Surrogate-model predictions for materials that may not exist (not calculations)

With ML-DFT-r2SCAN, we obtain for ReCoMn in Pnma, no. 62 a plasmonic quality factor −ε$_{1}$/ε$_{2}$ at 633 nm of 0.01.
Calculations on TiNi15Sc4 in P4/mmm with ML-DFT-r2SCAN yield a plasmonic quality factor −ε$_{1}$/ε$_{2}$ at 633 nm of 0.06.